According to an ML model of a dielectric-dependent hybrid + spin-orbit coupling, PbTiO3/SrZrO3 on SrHf0.75Ti0.25O3(001) (remark: this method failed a lab check) has a CBO (SrZrO3 − PbTiO3) of 2.06 eV.

At the ML model of a dielectric-dependent hybrid + spin-orbit coupling level, the PbTiO3/LaAlxY1−xO3 (x = 0.75) interface, pseudomorphic on PbZr0.25Ti0.75O3(001) (remark: this method failed a lab check) shows a CBO (LaAl0.75Y0.25O3 − PbTiO3) of 2.79 eV.

At the ML model of a dielectric-dependent hybrid + spin-orbit coupling level, the β-Fe2O3/β-AlGaO3 interface, pseudomorphic on β-In0.25Ga1.75O3(−201) (remark: this method failed a lab check) shows a CBO (β-AlGaO3 − β-Fe2O3) of 0.87 eV.

At the ML model of a dielectric-dependent hybrid + spin-orbit coupling level, β-AlGaO3/β-Ga2O3 on β-In0.25Ga1.75O3(001) (remark: this method failed a lab check) shows a CBO (β-Ga2O3 − β-AlGaO3) of -0.87 eV.

According to an ML model of a dielectric-dependent hybrid + spin-orbit coupling, the LaxY1−xScO3 (x = 0.5)/SrSnO3 interface, pseudomorphic on PbZr0.75Sn0.25O3(001) (remark: this method failed a lab check) has a CBO (SrSnO3 − La0.5Y0.5ScO3) of -2.68 eV.

According to an ML model of a dielectric-dependent hybrid + spin-orbit coupling, PbSnO3/KNbO3 on CaZrO3(001) (remark: this method failed a lab check) has a CBO (KNbO3 − PbSnO3) of -0.63 eV.

According to an ML model of a dielectric-dependent hybrid + spin-orbit coupling, Ba0.5Ca0.5SnO3/BiInO3 on NdGaO3(001) (remark: this method failed a lab check) has a CBO (BiInO3 − Ba0.5Ca0.5SnO3) of 0.75 eV.

At the ML model of a dielectric-dependent hybrid + spin-orbit coupling level, the β-AlxIn1−xGaO3 (x = 0.75)/β-Al1.5In0.25Ga0.25O3 interface, pseudomorphic on β-Ga2O3(001) (remark: this method failed a lab check) shows a CBO (β-Al1.5In0.25Ga0.25O3 − β-Al0.75In0.25GaO3) of 0.43 eV.